Estimates from a network trained on simulations

With ML-HSE, we obtain for the (001) face of GaCrO<sub>4</sub>F (No. 12) (from the bulk band edges) a VBM depth below vacuum of 10.23 eV.
Calculations on the (210) face of SnF<sub>5</sub> (No. 87) (from the bulk band edges) with ML-HSE yield a VBM depth below vacuum of 12.02 eV.
Calculations on the orthorhombic YAcO₃ (011) surface (Pnma) (from the bulk band edges) with ML-HSE yield a VBM depth below vacuum of 5.02 eV.
With ML-r2SCAN+rVV10, we obtain for the (001) surface of Cs4Ru2OBr10 (I4/mmm) (from the bulk band edges) a VBM depth below vacuum of 5.17 eV.
With ML-r²SCAN, we obtain for the (112) face of AgSnTeO<sub>6</sub> (No. 15) (from the bulk band edges) a VBM depth below vacuum of 7.07 eV.
With ML-HSE, we obtain for the (10-11) surface of Mn2Cr6Ga3O21 (R-3) (from the bulk band edges) a VBM depth below vacuum of 7.80 eV.
Calculations on the (010) face of SeAt (No. 2) (from the bulk band edges) with ML-r2SCAN+rVV10 yield a VBM depth below vacuum of 5.54 eV.
With ML-r²SCAN, we obtain for the (11-1) face of CaGeZrO<sub>5</sub> (No. 15) (from the bulk band edges) a VBM depth below vacuum of 7.19 eV.
Calculations on the (112) surface of InGaSb2 (P-4m2) (from the bulk band edges) with ML-HSE yield a VBM depth below vacuum of 4.74 eV.
With ML-HSE, we obtain for the (1110) face of ordered Cd<sub>0.2</sub>Zn<sub>0.8</sub>O (No. 119) (from the bulk band edges) a VBM depth below vacuum of 6.68 eV.
Calculations on the (100) face of CFTSe (Cu<sub>2</sub>FeSnSe<sub>4</sub>) (No. 31) (from the bulk band edges) with ML-r2SCAN+rVV10 yield a VBM depth below vacuum of 5.26 eV.
Calculations on the (001) face of Rb<sub>3</sub>AgSi<sub>4</sub> (No. 59) (from the bulk band edges) with ML-HSE yield a VBM depth below vacuum of 2.33 eV.
With ML-HSE, we obtain for the (11-20) face of La<sub>3</sub>SbTe<sub>3</sub> (No. 161) (from the bulk band edges) a VBM depth below vacuum of 4.38 eV.
Calculations on the (01-1) surface of BiCoF6 (P-1) (from the bulk band edges) with ML-r2SCAN+U yield a VBM depth below vacuum of 8.48 eV.
Calculations on the (100) face of BaIrTeO<sub>6</sub> (No. 1) (from the bulk band edges) with ML-HSE yield a VBM depth below vacuum of 5.66 eV.
With ML-r²SCAN, we obtain for the (10-12) surface of SrSn2O6 (P63/mcm) (from the bulk band edges) a VBM depth below vacuum of 7.11 eV.
Calculations on the (01-12) surface of NaInO2 (R-3m) (from the bulk band edges) with ML-HSE yield a VBM depth below vacuum of 6.67 eV.
Calculations on the (331) face of Ra<sub>6</sub>ZrSn<sub>3</sub>Ge<sub>2</sub>O<sub>18</sub> (No. 225) (from the bulk band edges) with ML-r²SCAN yield a VBM depth below vacuum of 5.43 eV.
With ML-r2SCAN+U, we obtain for the (10-14) face of VGeF<sub>6</sub> (No. 148) (from the bulk band edges) a VBM depth below vacuum of 6.07 eV.
Calculations on the (21-1) surface of GeSi31O64 (C2) (from the bulk band edges) with ML-r²SCAN yield a VBM depth below vacuum of 8.27 eV.
With ML-r2SCAN+rVV10, we obtain for the (010) face of ordered Al<sub>2</sub>CSe<sub>0.5</sub>S<sub>0.5</sub> (No. 7) (from the bulk band edges) a VBM depth below vacuum of 5.92 eV.
Calculations on the (110) face of Sr<sub>4</sub>Zr<sub>3</sub>GeAs<sub>2</sub>O<sub>9</sub> (No. 2) (from the bulk band edges) with ML-r2SCAN+rVV10 yield a VBM depth below vacuum of 3.52 eV.
Calculations on the (10-14) face of ordered Mg<sub>0.5</sub>Zn<sub>0.5</sub>O (No. 166) (from the bulk band edges) with ML-HSE yield a VBM depth below vacuum of 6.05 eV.
With ML-r²SCAN, we obtain for the (112) surface of SrLa2ZnS5 (I4/mcm) (from the bulk band edges) a VBM depth below vacuum of 5.58 eV.